Surrogate-model predictions

Task: estimate the ML-predicted r2SCAN result for diffusing Ru interstitials carrying total charge +1 in C (diamond-cubic).
Answer: migration barrier 2.62 eV

Task: estimate the ML-estimated HSE06 result for N_Si with a neighbouring V_Si carrying total charge 0 in SiC (3C).
Answer: hopping barrier for long-range diffusion 6.79 eV

Q: What does ML-estimated r2SCAN give for the C interstitial carrying total charge +4 in In2O3 (Ia-3) (bixbyite)?
A: The diffusion barrier is 1.71 eV.

Task: estimate the estimated HSE06 result for palladium migration by the interstitial mechanism in Ga2O3 (C2/m) (β-phase, charge +1).
Answer: migration enthalpy 0.34 eV

Q: What does surrogate r2SCAN give for Ti in interstitial configuration in charge state +3 in polar orthorhombic HfO2?
A: The long-range migration barrier is 2.78 eV.

Task: estimate the ML-r2SCAN result for Si_i, q = +2 in wurtzite ZnO.
Answer: migration enthalpy 0.99 eV

Q: What does ML-HSE06 give for diffusing P interstitials [-1] in GaSb (zinc-blende)?
A: The migration enthalpy is 0.84 eV.

Q: What does ML-r2SCAN give for the 0 state of the interstitial Sn atom in CaF2 (fluorite-type)?
A: The migration barrier is 0.81 eV.

Q: What does estimated HSE06 give for interstitial Sn with charge +1 in ZnTe (F-43m) (zinc-blende)?
A: The migration barrier is 0.91 eV.

Task: estimate the ML-estimated HSE06 result for interstitial Re atoms in charge state +2 in θ-Al2O3.
Answer: migration barrier 1.24 eV

Task: estimate the surrogate r2SCAN result for interstitial N diffusion in HfZrO4 (Pc) (ordered ferroelectric, charge +5).
Answer: hopping barrier for long-range diffusion 1.15 eV

Q: What does estimated HSE06 give for Ti_i^+4 in wurtzite GaN?
A: The long-range migration barrier is 1.89 eV.